Machine-learning estimates, not calculations

1. monoclinic HfO2, tungsten replacing a hafnium atom beside carbon replacing an oxygen atom: ML-predicted HSE06 (remark: shallow levels aren't counted) energy of the -1/-2 transition above the valence band top 4.77 eV